Estimated by a model fitted to DFT

Q: What does surrogate HSE06 give for a complex of Nb substituting for Hf and substitutional Zr on the Hf sublattice in monoclinic HfO2 [P21/c]?
A: The binding energy (positive if they attract) (Nb_Hf(-1) + Zr_Hf(0) → Nb_Hf–Zr_Hf(-1)) is 0.02 eV.

Q: What does ML-HSE06 give for a Li_Al substitution beside Li in place of one Al atom in α-Al2O3 [R-3c]?
A: The energy released by the reaction Li_Al(0) + Li_Al(0) → Li_Al–Li_Al(0) is 1.42 eV.